Estimated by a model fitted to DFT

| formula | symmetry | case | theory | remark | result |
|---|---|---|---|---|---|
| ZrSiO4 | - | Ti in interstitial configuration [+1], zircon-type | ML-predicted r2SCAN | - | rate-limiting migration barrier 0.57 eV |
| ZnTe | F-43m | Hf hopping via vacancies, zinc-blende, on Zn's site, paired with a vacancy of Zn, charge -2 | ML-r2SCAN | - | migration barrier 1.57 eV |
| ZnS | F-43m | Ga_i, q = +3, zinc-blende | estimated HSE06 | - | kinetic barrier to long-range diffusion 1.42 eV |
| zinc-blende SiGe | F-43m | O_i interstitial beside a N atom at an interstitial site, an ordered alloy | estimated HSE06 | - | complex binding energy with E_F at the valence band's top 1.14 eV |
| wurtzite AlN | P63mc | nearest-neighbour configuration of the Te_N substitutional defect and an extra N atom between lattice sites | ML-HSE06 | shallow levels aren't counted | +4/+3 ionization level above the VBM 0.23 eV |
| silicon | - | substitutional Ag on the Si sublattice next to a Si vacancy | surrogate HSE06 | - | binding energy (positive if they attract) (Ag_Si(+1) + v_Si(0) → Ag_Si–v_Si(+1)) 3.01 eV |
| ZnSe | F-43m | As migration by the vacancy mechanism, zinc-blende, on Se's site, paired with a vacancy of Se, charge -1 | surrogate r2SCAN | - | migration energy 2.33 eV |
| wurtzite BeO | - | C_Be–V_Be pair in charge state 0 | ML-r2SCAN | - | migration barrier 2.56 eV |